1. SrAu2O4 (strontium gold oxide) in I41/a: ML-r2SCANh static dielectric constant 8.7
2. CdPtF6 (cadmium platinum fluoride) in R-3: ML-r²SCAN static dielectric constant 5.19
3. Li3Na3O12Sr4Ta2 in C2/m: ML-r²SCAN static dielectric constant 16.6
4. Ca2Ga2Se5 (calcium gallium selenide) in P-3m1: ML-r2SCAN and r2SCAN+rVV10 static dielectric constant 10.6
5. CdGe4H4O6 in C2221: ML-r²SCAN static dielectric constant 6.7
6. PdP2 (palladium phosphide) in P21/c: ML-r²SCAN static dielectric constant 22.5
7. HfLiO6SbZn in Pc: ML-HSE static dielectric constant 18.3
8. Co3B7O13I in R3c: ML-r2SCAN+U and HSE06 static dielectric constant 8.7
9. Cs2WS4 in P-1: ML-HSE static dielectric constant 6.15
10. Co2Nd14O28SeZn5 in P-3: ML-r2SCAN+U+rVV10 and HSE06 static dielectric constant 19.5
11. KAuCl3 (potassium gold chloride) in P21/c: ML-r2SCAN and r2SCAN+rVV10 static dielectric constant 9.8
12. BaScF5 (barium scandium fluoride) in C2/c: ML-r2SCAN+U and HSE06 static dielectric constant 9.6
13. K4IrO5 in I4: ML-r2SCANh static dielectric constant 8.8
14. LiCd2GaSe4 (lithium cadmium gallium selenide) in I-42m: ML-r2SCAN and r2SCAN+rVV10 static dielectric constant 8.9
15. Ca2YWO6 (calcium yttrium tungsten oxide) in P21/c: ML-r2SCAN and HSE06 static dielectric constant 25.5
16. Ag3NbSTe3 in R3m: ML-r2SCAN and r2SCAN+rVV10 static dielectric constant 7.1
17. MgMnO26V7W3 in P-1: ML-r2SCAN and HSE06 static dielectric constant 14.3
18. MnOS6Y4 in P63mc: ML-r2SCAN and HSE06 static dielectric constant 21.4
19. BaCa5S6 (barium calcium sulfide) in C2/m: ML-r²SCAN static dielectric constant 12.2
20. LaLiO6RaTe in C2/m: ML-r²SCAN static dielectric constant 18.6
21. Ag4Cu4P16SiSn in P1: ML-r2SCANh static dielectric constant 14.0
22. GaMoO3 (gallium molybdenum oxide) in Pnma: ML-r2SCAN, with HSE06's ε∞ static dielectric constant 13.6
23. HfGeO4 in I41/amd: ML-HSE static dielectric constant 13.2
24. BiCsGeO4 in Pnma: ML-r²SCAN static dielectric constant 12.6
25. Be8Cu16Si7SnS32 in P21: ML-r2SCAN and r2SCAN+rVV10 static dielectric constant 9.2
26. B2BaCaMgO6 in P2/m: ML-r²SCAN static dielectric constant 11.2
27. Al24GeO48Si5 in R3: ML-r2SCANh static dielectric constant 8.3
28. Mg2Si3Hg6Ge3Sb16 in P-1: ML-r²SCAN static dielectric constant 23.7
29. Cs2K2IrO4 (cesium potassium iridium oxide) in C2/m: ML-r2SCAN and HSE06 static dielectric constant 9.0
30. CuInS4Te in Imma: ML-r²SCAN static dielectric constant 34.9
31. BiMn2PS6 in Pnma: ML-r2SCAN+U and HSE06 static dielectric constant 15.2
32. SrGa2N2 (strontium gallium nitride) in C222: ML-r²SCAN static dielectric constant 16.0